Estimated by a model fitted to DFT

Task: estimate the surrogate HSE06 hybrid DFT result for the B_Hf-Co_i associate in monoclinic hafnium oxide (remark: shallow levels aren't counted).
Answer: transition level above valence band (+2/+1) 1.9 eV